Calculated results with some random noise added

{"formula": "corundum (Al2O3)", "case": "F_O-Mg_Al pair", "xc": "approximate HSE06", "binding energy (Fermi level at the valence band's top) [eV]": 0.04}
{"formula": "HfZrO4", "sg": "Pc", "case": "substitutional aluminum on the hafnium sublattice next to strontium in place of one hafnium atom, an ordered alloy", "xc": "approximate HSE06", "remark": "the host may rearrange around Al_Hf–Sr_Hf(0)", "energy released by the reaction Al_Hf(0) + Sr_Hf(0) → Al_Hf–Sr_Hf(0) [eV]": 1.41}
{"formula": "C-type Sc2O3", "case": "N on O's site next to a vacancy of O", "xc": "approximate HSE06", "+4/+2 thermodynamic level below the CBM [eV]": 4.75}
{"formula": "diamond cubic Si", "case": "substitutional C on the Si sublattice paired with a N_i interstitial", "xc": "approximate HSE06", "binding energy (positive if they attract) (C_Si(0) + N_i(+1) → C_Si–N_i(+1)) [eV]": 1.29}